Read every value below as a machine-learned estimate of what the stated method would give, not as a calculation or measurement. Some random noise has been added.

Question: For TiSi(210) coated with Ca(111), with an amount of Cl equivalent to 3/4 ML at the boundary (remark: not checked against measurements), what is the relaxed separation work in ML-estimated DFT (r2SCAN)? Answer: 1.1 J/m^2.
The binding energy for neutral defects (positive = bound) that ML-estimated hybrid DFT (HSE06) assigns to a Na_In-Mo_i pair in zinc-blende InP (F-43m) is 2.6 eV.
According to ML-estimated DFT (r2SCAN), the interface segregation energy (referenced to the dopant inside the semiconductor, negative if the best interface site attracts it) for the WSi<sub>2</sub> (MoSi2 type)/SiGe(110) heterointerface hosting substitutional Bi on the Si site (remark: an idealized interface) equals -1.0 eV.
For the binding energy (positive if they attract) (between neutral defects) of Ta on Ga's site next to interstitial Mn in zinc-blende GaAs (F-43m), ML-estimated hybrid DFT (HSE06) yields about 1.4 eV.
ML-estimated r2SCAN+rVV10 puts the relaxed interfacial work of separation for Os(0001) on rutile-type TiO<sub>2</sub>(100) with C at a dose of 1.3e15 cm^-2 where the two meet (remark: this method failed a lab check: a work of adhesion's change between two substrates) at 1.2 J/m^2.
[ML-estimated hybrid DFT (HSE06)] The complex binding energy for neutral defects (isolated defects minus complex) for the sulfur–oxygen complex (S_{i}–O_{Ge}) in zinc blende SiGe (compositionally ordered alloy) is about 3.0 eV.
For the binding energy (positive if they attract) (between neutral defects) of a complex of yttrium incorporated on the copper sublattice and nitrogen incorporated on the oxygen sublattice in cuprite dicopper oxide, ML-estimated hybrid DFT (HSE06) yields about 1.5 eV.
ML-estimated r2SCAN+rVV10 predicts the interfacial work of separation for a film of Pt(001) on Li<sub>2</sub>O(110) with Cl at a dose of 1.0e15 cm^-2 at the interface (remark: this method failed a lab check: a work of adhesion's change between two substrates) to be 0.73 J/m^2.
Property: pairing energy (neutral pair from neutral constituents, energy cost of separating the pair); system: a Mn–Ti defect pair (Mn_i–Ti_Zn) in monoclinic GaInO4Zn (P2/m, ordered alloy); ML-estimated hybrid DFT (HSE06) value: 0.52 eV.
For a system consisting of Bi on O's site next to C on O's site in Si2N2O (Cmc21), the ML-estimated hybrid DFT (HSE06) pair binding energy (positive means attraction) for neutral defects is about 1.2 eV.
For the Pd-Co pair (Pd(i)–Co(i)) in monoclinic Ga2O3, we find the ML-estimated hybrid DFT (HSE06) complex binding energy (neutral pair from neutral constituents, > 0 is attractive) to be 0.91 eV.
At the ML-estimated hybrid DFT (HSE06) level, the trapping energy (energy released when the neutral cluster binds one more neutral interstitial) for the complex formed when interstitial Pd joins the Te4V complex in diamond cubic Si (Fd-3m) is 0.3 eV.
The segregation energy (negative when the best interface site is more stable than a site inside the semiconductor) for substitutional Be on the Ge site at the Ge(100) face beneath a layer of Sc<sub>3</sub>Si<sub>5</sub> (AlB2 type with ordered vacancies) (remark: an idealized interface), according to ML-estimated DFT (r2SCAN), is -1.4 eV.
